Surrogate-model predictions

Compound	Symmetry	System	Functional	Binding energy when E_F lies at the valence band's top [eV]
θ-Al2O3	C2/m	Lu in place of one Al atom paired with a Zn atom occupying an Al site	ML-estimated HSE06	-0.01